{"formula": "monoclinic AgZnAl", "sg": "P2_1/m, #11", "xc": "ML-r2SCAN meta-GGA", "predicted band gap [eV]": 0.0}
{"formula": "cubic CuCo4AlSe8", "sg": "F-43m, #216", "xc": "ML-r2SCAN meta-GGA", "hole mass [m_e]": 2.8}
{"formula": "monoclinic Cs2ZrO3", "sg": "C2/c, #15", "xc": "ML-r2SCAN meta-GGA", "hole mass [m_e]": 5}
{"formula": "melt-quenched amorphous 46TiO2–42ZrO2–12MgO (mol%)", "xc": "ML-r2SCAN with HSE06's shift", "remark": "a learned potential made the glass; this method failed a lab check", "predicted Tauc gap [eV]": 4.3}
{"formula": "SrCu2GeSe4", "sg": "Ama2", "case": "Sr and Ge on each other's sites, charge: 0", "xc": "ML-r2SCAN+rVV10", "energy to exchange two nearby atoms [eV]": 3.8}
{"formula": "melt-quenched amorphous As10Ga10Ge9Se31Te40", "xc": "an ML model of a learned potential", "density [g/cm³]": 4.9}
{"formula": "amorphous P0.8In0.2O1.5 on GaN", "xc": "ML-r2SCAN with hybrid band edges", "remark": "a learned potential made the glass; this method failed a lab check", "electron barrier [eV]": 3.3}
{"formula": "CaV4O11", "sg": "P-1", "xc": "ML-r2SCAN meta-GGA", "hole mass [m_e]": 6}
{"formula": "trigonal NbMn2Pt5", "sg": "P-3m1, #164", "xc": "ML-r2SCAN meta-GGA", "shear modulus [GPa]": 85}
{"formula": "crystalline VWN2/silica", "xc": "ML-r2SCAN meta-GGA", "remark": "a learned potential made the glass", "unrelaxed work of separation [J/m²]": 0.9}
{"formula": "cubic dysprosium oxide (110) on an orthorhombic red lead (100) substrate", "xc": "ML-r2SCAN+rVV10", "remark": "this method failed a lab check", "work of separation [J/m²]": 1.1}
{"formula": "Zn2V2O7", "sg": "C2/m", "case": "(010) surface, from the bulk band edges", "xc": "ML-HSE06 hybrid DFT", "ionization potential [eV]": 8.2}
{"formula": "rhombohedral Sr6WO6F6", "sg": "R-3, #148", "xc": "ML-r2SCAN meta-GGA", "hole mass [m_e]": 15}
{"formula": "rhombohedral Sr3Al2Te6", "sg": "R-3c, #167", "xc": "ML-HSE06 hybrid DFT", "predicted band gap [eV]": 2.6}
{"formula": "monoclinic bismuth dioxide (100)/hexagonal tungsten disulfide (0001) heterojunction", "xc": "ML-r2SCAN+rVV10 with HSE06 band edges", "valence offset (film less substrate) [eV]": -0.8}
{"formula": "triclinic TiC6H2O4N2·2H2O", "sg": "P-1, #2", "case": "(1 1 0) surface, from the bulk band edges", "xc": "ML-r2SCAN+rVV10", "ionization potential [eV]": 6.9}
{"formula": "orthorhombic InCoO3", "sg": "Pbcm, #57", "xc": "ML-HSE06 hybrid DFT", "hole mass [m_e]": 4}
{"formula": "1L hafnium diselenide/nickel ditelluride", "xc": "ML-r2SCAN+rVV10", "unrelaxed work of separation [J/m²]": 0.3}
{"formula": "CoGa/hafnium silicate", "xc": "ML-r2SCAN meta-GGA", "remark": "a learned potential made the glass; this method failed a lab check", "effective work function [eV]": 4.3}
{"formula": "largely disordered Al3Cu/alumina, with 2 O/nm² at the interface", "xc": "ML-r2SCAN meta-GGA", "remark": "a learned potential made the glass", "unrelaxed work of separation [J/m²]": 2.2}
{"formula": "Zr12AlFe14Sb3P14", "sg": "P-3m1", "xc": "ML-r2SCAN meta-GGA", "shear modulus [GPa]": 81}
{"formula": "Rh(TeO4)F", "sg": "P-1", "case": "at 300 K", "xc": "ML-r2SCAN meta-GGA", "isotopically pure lattice thermal conductivity [W/(m K)]": 15}
{"formula": "hexagonal ZrGa2", "sg": "P6/mmm, #191", "case": "Ga–Zr exchange defect, charge: 0", "xc": "ML-r2SCAN meta-GGA", "energy to exchange two nearby atoms [eV]": 3.2}
{"formula": "monoclinic Ge2WO7", "sg": "P2_1/c, #14", "xc": "ML-r2SCAN meta-GGA", "static dielectric constant": 15}
{"formula": "Y6Ta3H17Pt2Cl2O7", "sg": "C2", "xc": "ML-r2SCAN+rVV10", "predicted band gap [eV]": 1.1}
{"formula": "Fe(110) on Ca-ended CaZrO3(010) (orthorhombic perovskite structure)", "xc": "ML-r2SCAN+rVV10 with HSE06 band edges", "electron barrier [eV]": 1.6}
{"formula": "1L WSSe (Se side down)/indium(001)", "xc": "ML-r2SCAN+rVV10 with HSE06 band edges", "remark": "this method failed a lab check", "electron barrier [eV]": 0.8}
{"formula": "monoclinic SiBi7PdSe2S5", "sg": "C2, #5", "case": "Bi–Si exchange defect, charge: 0", "xc": "ML-r2SCAN meta-GGA", "energy to exchange two nearby atoms [eV]": 1.2}
{"formula": "monoclinic Al3In5B2Sb10", "sg": "Pc, #7", "xc": "ML-r2SCAN+rVV10", "mean linear thermal expansion at 300 K [ppm/K]": 6}
{"formula": "rhombohedral CaSc2Se4", "sg": "R-3m, #166", "case": "(01-18) surface, from the bulk band edges", "xc": "ML-HSE06 hybrid DFT", "ionization potential [eV]": 5.6}
{"formula": "Hg7Tl5", "sg": "C2/m", "case": "Tl and Hg on each other's sites, charge: 0", "xc": "ML-r2SCAN meta-GGA", "energy to exchange two nearby atoms [eV]": 0.1}
{"formula": "hexagonal La3NiAlPo7", "sg": "P6_3, #173", "case": "(10-10) surface, from the bulk band edges", "xc": "ML-r2SCAN meta-GGA", "ionization potential [eV]": 4.7}